# Surrogate-model predictions for materials that may not exist (not simulated directly)

Task: estimate the ML-r2SCAN meta-GGA result for the (102) surface of Sr4AlNbO8 in P21/c (from the bulk band edges).
Answer: ionization potential (IP) 5.0 eV

Q: What does ML-r2SCAN+rVV10 give for the (310) surface of CuPS2 in Cmc21, #36 (from the bulk band edges)?
A: The ionization potential (IP) is 5.3 eV.

Task: estimate the ML-HSE06 hybrid DFT result for the (101) surface of BiP5O14 in Pnma, #62 (from the bulk band edges).
Answer: ionization potential (IP) 9.9 eV

Q: What does ML-r2SCAN meta-GGA give for the (11-1) surface of KBeBH4Cl2 in P21/m, #11 (from the bulk band edges)?
A: The ionization potential (IP) is 7.6 eV.